Rough figures, taken from calculations and perturbed at random

Calculations on a zinc divacancy in IGZO (space group P2/m, #10) (atomically ordered alloy) with approximate HSE06 (remark: v_Zn–v_Zn(-4) may not be converged; v_Zn–v_Zn can rearrange into a lower defect) yield an E(3-/4-) - E_VBM of 2.53 eV.
Calculations on Pt on Si's site next to S on Si's site in diamond cubic Si (space group Fd-3m) with approximate HSE06 yield an E(2+/+) - E_VBM of 0.3 eV.
With approximate HSE06, we obtain for Si replacing Zr in baddeleyite (zirconia) (remark: some electrons of Si_Zr(-2) may be the host's own) an E(-/2-) - E_VBM of 4.9 eV.
Calculations on a pair made of Hf replacing Al and Ca replacing Al in corundum (alumina) with approximate HSE06 yield an E(-/2-) - E_VBM of 8.03 eV.
With approximate HSE06, we obtain for a pair made of a Si vacancy and As replacing Si in α-quartz silica (space group P3221, #154) (remark: As_Si–v_Si(+1) may not be converged) an E(+/0) - E_VBM of 3.13 eV.
Calculations on C on N's site next to a vacancy of N in Si2N2O (space group Cmc21) with approximate HSE06 (remark: C_N–v_N(0) can rearrange into a lower defect; C_N–v_N can rearrange into a lower defect) yield an E(0/-) - E_VBM of 4.29 eV.
With approximate HSE06, we obtain for a pair made of Sn replacing Ga and Sn replacing Ga in wurtzite gallium nitride (space group P63mc, #186) (remark: at or just beyond a band edge in HSE06) an E(+/0) - E_VBM of 3.08 eV.
Calculations on a pair made of N replacing O and Al replacing Hf in ordered Hf0.5Zr0.5O2 (space group Pc, #7) (atomically ordered alloy) with approximate HSE06 (remark: the host may rearrange around Al_Hf–N_O(+6); Al_Hf–N_O(+6) may not be converged; Al_Hf–N_O(+4) has rearranged away from the named sites) yield an E(6+/4+) - E_VBM of 1.23 eV.
With approximate HSE06, we obtain for a pair made of a N vacancy and Be replacing B in cubic boron nitride (remark: Be_B–v_N(-2) has rearranged away from the named sites) an E(-/2-) - E_VBM of 5.65 eV.
With approximate HSE06, we obtain for C on O's site next to a vacancy of O in β-Ga2O3 (space group C2/m) an E(2+/0) - E_VBM of 2.75 eV.
With approximate HSE06, we obtain for a pair made of an interstitial H atom and a C-on-Si antisite defect in 4H-silicon carbide an E(+/0) - E_VBM of 1.51 eV.